Calculated results with some random noise added

Compound & Space group & System & Method & Remark & Result \\
\hline
wurtzite GaN & P63mc & vacant gallium site & approximate HSE06 & - & transition level above valence band (-1/-2) 1.79 eV \\
monoclinic ZrO2 & - & chlorine atom occupying an oxygen site paired with tantalum in place of one zirconium atom & approximate HSE06 & - & +1/0 ionization level above the VBM 4.45 eV \\
zinc-blende GaAs & - & B-on-Ga substitution immediately neighbouring an interstitial H atom & approximate HSE06 & - & E(+1/0) − E_VBM 0.75 eV \\
cuprite Cu2O & - & Mg atom occupying a Cu site paired with a Na_Cu substitution & approximate HSE06 & the host may rearrange around Mg_Cu–Na_Cu(-1) & thermodynamic charge transition level (+1/-1) from the valence band 1.68 eV \\